# A fitted model's guesses for possibly hypothetical materials

Task: estimate the ML-r²SCAN+U and HSE06 result for SrMnWO₆ (strontium manganese tungsten oxide) in #33.
Answer: static dielectric constant κ 22.2

Q: What does ML-HSE06 hybrid DFT give for KRb₄Ho₂AgF₁₂ in #225 (remark: 4f levels left out)?
A: The estimated bandgap is 5.21 eV.